Machine-learning estimates, not calculations

formula & symmetry & case & theory & remark & result \\
\hline
rutile GeO2 & - & migration of the carbon interstitial, neutral & ML-estimated r2SCAN & - & migration barrier 1.69 eV \\
α-quartz SiO2 & - & boron at the silicon position next to niobium at the silicon position & estimated HSE06 & shallow levels aren't counted & (0/-1) acceptor level above the valence band 5.61 eV \\
diamond-cubic Ge & Fd-3m, cubic & monovacancy next to a vanadium interstitial defect & surrogate HSE06 & - & E_bind for (V_{Ge}-vanadium_{i}) (q = +1) formed from V_{Ge} (q = -1) + vanadium_{i} (q = +2) (positive means attraction) 2.23 eV \\
diamond cubic Si & Fd-3m & interstitial Cl next to interstitial Fe & ML-estimated HSE06 & - & E_bind for Fermi level at the conduction band minimum (positive means attraction) 0.7 eV \\
wurtzite AlN & P63mc, hexagonal & carbon at the nitrogen position next to cadmium at the aluminum position & ML-estimated HSE06 & - & E_bind for (C_{N}-Cd_{Al}) (q = 0) formed from C_{N} (q = 0) + Cd_{Al} (q = 0) (positive means attraction) 1.16 eV \\
sinoite (Si2N2O) & - & niobium at the silicon position next to yttrium at the silicon position & surrogate HSE06 & - & E_bind for Fermi level at the valence band maximum (positive means attraction) 0.16 eV \\
m-HfO2 & - & lithium interstitial defect next to a nitrogen interstitial defect & ML-predicted HSE06 & shallow levels aren't counted & (0/-2) transition level above the valence band 3.43 eV \\
zinc-blende GaSb & F-43m, cubic & tantalum at the gallium position next to zinc at the gallium position & ML-HSE06 & - & E_bind for (Ta_{Ga}-Zn_{Ga}) (q = 0) formed from Ta_{Ga} (q = 0) + Zn_{Ga} (q = -1) + h⁺ (positive means attraction) 0.05 eV \\
cubic Sc2O3 & Ia-3, cubic & zirconium at the scandium position next to a hydrogen interstitial defect & estimated HSE06 & - & E_bind for (Zr_{Sc}-H_{i}) (q = -2) formed from Zr_{Sc} (q = -1) + H_{i} (q = -1) (positive means attraction) 0 eV \\
rock-salt MgO & - & barium at the magnesium position next to nitrogen at the oxygen position & ML-estimated HSE06 & - & E_bind for (Ba_{Mg}-N_{O}) (q = 0) formed from Ba_{Mg} (q = 0) + N_{O} (q = 0) (positive means attraction) 0.32 eV \\
β-Si3N4 & P63/m, hexagonal & chromium interstitial defect next to a vanadium interstitial defect & surrogate HSE06 & shallow levels aren't counted & (+3/+2) triple donor level below the conduction band 4.46 eV \\
θ-Al2O3 & - & migration of the ruthenium interstitial, +4 charge state & ML-estimated r2SCAN & - & migration barrier 1.84 eV \\
BN & P63/mmc & Br migration by the vacancy mechanism, hexagonal, on N's site, paired with a vacancy of N, charge -1 & ML-predicted r2SCAN & - & migration barrier 5.56 eV \\
HfSiO4 & I41/amd & C on Hf's site next to interstitial Cl & ML-HSE06 & shallow levels aren't counted & (+2/+1) double donor level above the valence band 0.67 eV \\
rhombohedral LaAlO3 & - & niobium at the lanthanum position next to yttrium at the lanthanum position & surrogate HSE06 & shallow levels aren't counted & (+2/+1) double donor level above the valence band 3.11 eV \\
ordered zinc-blende Si0.5Ge0.5 & - & migration of the chromium interstitial, +2 charge state & ML-HSE06 & - & migration barrier 0.77 eV \\